Surrogate-model predictions

Compound  Symmetry  System  Functional  Binding energy for La_Hf(-1) + Mo_Hf(-2) → La_Hf–Mo_Hf(-3) [eV]
HfO2  Pca21  La on Hf's site next to Mo on Hf's site  surrogate HSE06  0.02